Estimated by a model fitted to DFT

Bi(0001) on Cu₂CdSiSe₄(010) / ML-predicted r2SCAN+rVV10 (remark: this method failed a lab check: work of separation) / W_sep: 0.33 J m⁻²
I4/mmm In(101) on P-3m1 Er2O2Se(0001) / ML-predicted r2SCAN+rVV10 (remark: this method failed a lab check: work of separation) / W_sep: 0.69 J m⁻²
tetragonal MoO₂(100) on Cu₂CdSnTe₄(101) / ML-predicted r2SCAN+rVV10 (remark: this method failed a lab check: work of separation) / W_sep: 0.55 J m⁻²
W₂C(101) on Ni₅Ge₃(100) / ML-predicted r2SCAN+rVV10 / W_sep: 4.69 J m⁻²
I-42d ZnGeP2(100) on Cmc21 Ca3Ti2O7(100) / ML-predicted r2SCAN+rVV10 / W_sep: 1.1 J m⁻²
La(111)/LiCl(110) interface / ML-predicted r2SCAN+rVV10 (remark: this method failed a lab check: a work of adhesion's change between two substrates) / W_sep: 0.63 J m⁻²
P63/mmc MnAs(10-10) on P4/nmm Ta2Se(001) / ML-predicted r2SCAN+rVV10 / W_sep: 0.38 J m⁻²
P4/nmm HfSiS(001) on P42/nmc HfO2(100) / ML-predicted r2SCAN+rVV10 (remark: this method failed a lab check: work of separation) / W_sep: 0.86 J m⁻²
Zr₅Al₃C(101̄1) on CaIn₂P₂(101̄2) / ML-predicted r2SCAN+rVV10 (remark: this method failed a lab check: work of separation) / W_sep: 2.4 J m⁻²
I4/mmm ZrH2(112) on Fm-3m Ir2P(111) / ML-predicted r2SCAN+rVV10 / W_sep: 3.39 J m⁻²
Mo₅Ge₃(110) on rhombohedral Al₂O₃(011̄2) / ML-predicted r2SCAN+rVV10 (remark: this method failed a lab check: work of separation) / W_sep: 1.32 J m⁻²
K₂SnCl₆(110) on Ge(110) / ML-predicted r2SCAN+rVV10 / W_sep: 0.67 J m⁻²
Fm-3m Co2MnSi(110) on P-3m1 Mg3Sb2(0001) / ML-predicted r2SCAN+rVV10 (remark: this method failed a lab check: work of separation) / W_sep: 1.71 J m⁻²
HfMo₂(111) on TiS₃(101̄) / ML-predicted r2SCAN+rVV10 (remark: this method failed a lab check: work of separation) / W_sep: 4.03 J m⁻²
Zr(101̄1) on YGe(010) / ML-predicted r2SCAN+rVV10 / W_sep: 2.93 J m⁻²
Im-3m Na(110) on F-43m BAs(110) / ML-predicted r2SCAN+rVV10 (remark: this method failed a lab check: work of separation) / W_sep: 1.02 J m⁻²
Cmcm NbB(111) on Fm-3m TaN(100) / ML-predicted r2SCAN+rVV10 / W_sep: 3.43 J m⁻²
P63mc ZnS(10-10) on Pmn21 Cu2ZnSiS4(010) / ML-predicted r2SCAN+rVV10 / W_sep: 0.6 J m⁻²
PtSi(101) on Ge(111) / ML-predicted r2SCAN+rVV10 (remark: this method failed a lab check: work of separation) / W_sep: 2.1 J m⁻²
CuSe₂(010) on Ni₃P(100) / ML-predicted r2SCAN+rVV10 / W_sep: 1.81 J m⁻²
Ta₂Si(112) on PbSe(111) / ML-predicted r2SCAN+rVV10 (remark: this method failed a lab check: work of separation) / W_sep: 2.03 J m⁻²
Ta₂GaC(0001) on cubic NbN(100) / ML-predicted r2SCAN+rVV10 / W_sep: 3.29 J m⁻²
PtSe₂(0001) on RhSi(110) / ML-predicted r2SCAN+rVV10 / W_sep: 0.82 J m⁻²
NbGa₃(101) on Cr₂AlC(0001) / ML-predicted r2SCAN+rVV10 / W_sep: 4.31 J m⁻²